ML estimates (not first-principles results):

| formula | theory | remark | eWF [eV] |
|---|---|---|---|
| crystalline Sc on amorphous ZrO2 | ML-DFT (r2SCAN) | a learned potential made the glass; this method failed a lab check | 3.49 |
| crystalline Nb3Ti on a-HfO2 | ML-DFT (r2SCAN) | a learned potential made the glass; this method failed a lab check | 3.73 |